Estimated by a model fitted to DFT

Task: estimate the ML-predicted HSE06 result for a complex of Al in place of one Ca atom and N replacing a F atom in fluorite CaF2.
Answer: neutral-state association energy 6.45 eV